Rough figures, taken from calculations and perturbed at random

Calculations on a La dopant on a Ca site next to an O dopant on a F site in CaF2 (calcium fluoride) (#225) with approximate DFT-HSE06 (remark: the host may rearrange around La_Ca–O_F(+2); the host may rearrange around O_F(+2)) yield an E_bind (energy released on pairing) for Fermi level at the host's own trapped hole's level of -1.11 eV.
With approximate DFT-HSE06, we obtain for a N dopant on an O site next to a S dopant on an O site in beta-gallium oxide an E_bind (energy released on pairing) for N_O (q = +1) + S_O (q = +2) → (N_O-S_O) (q = +3) of 1.27 eV.
Calculations on a Cl dopant on an O site next to a Sc dopant on a Zr site in monoclinic zirconia (#14) with approximate DFT-HSE06 (remark: the host may rearrange around Cl_O(+3)) yield an E_bind (energy released on pairing) for Cl_O (q = +3) + Sc_Zr (q = -1) → (Cl_O-Sc_Zr) (q = +2) of 1.49 eV.
Calculations on a F dopant on a C site next to a P dopant on a C site in 4H-silicon carbide with approximate DFT-HSE06 yield an E_bind (energy released on pairing) for F_C (q = -1) + P_C (q = +1) → (F_C-P_C) (q = 0) of 1.68 eV.